compound, symmetry, theory, elastic stiffness C66 [GPa]
Ba3IrS7, Cmcm, ML-r2SCAN, 20
tetragonal Li8CaZn4, I4/mmm, ML-r2SCAN, 17